Estimates, from a fitted model

For each compound: ML-estimated fundamental band gap [electron-volts]; ML-estimated Debye temperature [K]; ML-estimated high-frequency dielectric constant; ML-estimated formation enthalpy [eV/atom]
CsErO2 | 4.7 300 3.67 -3.0
Sr3GeS | 0.9 258 9.5 -1.3
Li3AlAs2 | 1.9 424 7.3 -0.78
double perovskite Ca2InSbO6 | 4.0 511 3.75 -2.5
Al0.6P0.4 | 1.6 486 10.2 -0.51
Na2Y2SnS6 | 2.5 253 4.78 -1.6
Y0.04Sm0.96MnO3 | 1.3 445 5.5 -3.0
Lu0.93Gd0.07VO4 | 3.8 404 4.00 -3.2
K3Be4CrSbO11 | 2.7 419 2.84 -2.4
AgAl0.14Ga0.86O2 | 2.6 376 5.0 -1.6
CsTi0.48W1.52O6 | 3.4 302 4.20 -2.5
RbHo2Ag3S5 | 2.4 230 6.0 -1.4
BaK2GeSe4 (P3121, trigonal) | 2.7 182 4.54 -1.4
Sn2SbS1.76Se0.24I3 | 1.6 146 8.6 -0.40
CoI1.95Br0.05 | 3.4 126 4.99 -0.35
HgH5N2SnBr3 | 2.5 155 3.69 -0.49